Estimates for ideal, clean interfaces

ML-r2SCAN+rVV10 gives monoclinic CuAl(101̄)/tetragonal BaTiO₃(100) (remark: this method failed a lab check: work of separation) an ideal work of separation (W_sep) of 1.85 J/m². ML-r2SCAN+rVV10 gives orthorhombic CuSe₂(010)/hexagonal InGaO₃(0001) (remark: this method failed a lab check: work of separation) an ideal work of separation (W_sep) of 0.32 J/m².